Estimates from a network trained on simulations for real and hypothetical materials (not calculations):

Calculations on PtAl(100) [P2_13] deposited on niobium-tin(111) [Pm-3n] with ML-r2SCAN+rVV10 (remark: this method failed a lab check) yield an interface separation energy of 3.50 J/m2.
With ML-r2SCAN+rVV10, we obtain for silver(111) [Fm-3m] deposited on calcium molybdate (101) [I4_1/a], fit 2 (remark: this method failed a lab check) an interface separation energy of 0.50 J/m2.
With ML-r2SCAN+rVV10, we obtain for Pmc21 AlGaN2(110) [wurtzite (10-10)] on Pnma CaSc2O4(001) (remark: this method failed a lab check) an interface separation energy of 2.00 J/m2.
With ML-r2SCAN+rVV10, we obtain for gallium oxide (01-12) [R-3c] deposited on neodymium orthoborate (101) [Pnma] (remark: this method failed a lab check) an interface separation energy of 1.37 J/m2.